Predictions of a model fitted to DFT for real and hypothetical materials (not calculations):

compound; symmetry; method; remark; estimated energy band gap [eV]
TmZr3O3N3; I213, no. 199; ML-DFT-HSE06; 4f levels left out; 3.38
CsNiO3Cl; P-1, no. 2; ML-DFT-HSE06; -; 2.69
FrNi4Ru3F12; Im-3, no. 204; ML-DFT-HSE06; -; 0.08
CuScSb2Se5; Cmc21, no. 36; ML-DFT-HSE06; -; 1.09